# ML estimates for possibly hypothetical materials (not simulated directly)

Calculations on RbCs6Li5Ba5Zn6GeF36 in Cm with ML-hybrid DFT (HSE06) yield a predicted band-gap energy of 5.68 eV. Calculations on GaAsP3N15 in C2/m with ML-DD-RSH-CAM with spin-orbit coupling yield a predicted band-gap energy of 4.60 eV. Calculations on Rb2SrO2 in Aea2 with ML-hybrid DFT (HSE06) yield a predicted band-gap energy of 2.82 eV. Calculations on KVO2F2 in P2/c with ML-hybrid DFT (HSE06) yield a predicted band-gap energy of 3.97 eV. With ML-hybrid DFT (HSE06), we obtain for Ca2HfSnN4 in P2/m a predicted band-gap energy of 2.14 eV. Calculations on BiSc(BO3)2 in R-3 with ML-hybrid DFT (HSE06) yield a predicted band-gap energy of 5.17 eV. Calculations on Gd(SH)2Br in P2_1/m with ML-hybrid DFT (HSE06) yield a predicted band-gap energy of 3.39 eV. With ML-hybrid DFT (HSE06), we obtain for AlMo7O12 in R-3 a predicted band-gap energy of 1.94 eV. Calculations on Gd7Sc5O20 in Pmc2_1 with ML-hybrid DFT (HSE06) yield a predicted band-gap energy of 4.59 eV. Calculations on AgBe2InSb4 in I-4 with ML-hybrid DFT (HSE06) yield a predicted band-gap energy of 0.45 eV. With ML-hybrid DFT (HSE06), we obtain for Hf5Mo3O19 in P-1 a predicted band-gap energy of 3.62 eV. With ML-hybrid DFT (HSE06), we obtain for FeF3·9H2O in R3 a predicted band-gap energy of 4.87 eV. With ML-hybrid DFT (HSE06), we obtain for RbCaMnSn2Te4 in R3m a predicted band-gap energy of 0.55 eV. With ML-DD-RSH-CAM with spin-orbit coupling, we obtain for Ba2Ca2LaP3S5 in I4/mmm a predicted band-gap energy of 1.64 eV. With ML-hybrid DFT (HSE06), we obtain for Gd2MgTiO6 in R-3 a predicted band-gap energy of 5.07 eV. With ML-hybrid DFT (HSE06), we obtain for MgCr2H5C3S6 in Iba2 a predicted band-gap energy of 2.18 eV. With ML-hybrid DFT (HSE06), we obtain for Na4Sn2PoSe in I4_1/amd a predicted band-gap energy of 0.77 eV. Calculations on CsRbCeSc2S6 in C2/c with ML-hybrid DFT (HSE06) yield a predicted band-gap energy of 2.27 eV. Calculations on TiSn2Te4 in P3m1 with ML-hybrid DFT (HSE06) yield a predicted band-gap energy of 0.00 eV. Calculations on Ca2HfWO6 in P2_1/c with ML-hybrid DFT (HSE06) yield a predicted band-gap energy of 1.36 eV. With ML-hybrid DFT (HSE06), we obtain for InPa2S6 in P-3 a predicted band-gap energy of 0.14 eV. Calculations on In4Ga6Ge5Se2S3 in P2_1/c with ML-HSE06 with spin-orbit coupling yield a predicted band-gap energy of 0.67 eV. With ML-hybrid DFT (HSE06), we obtain for Na2Zr5TiAl2O16 in R3 a predicted band-gap energy of 5.13 eV. With ML-hybrid DFT (HSE06), we obtain for LaCuSb in P6_3/mmc a predicted band-gap energy of 0.00 eV.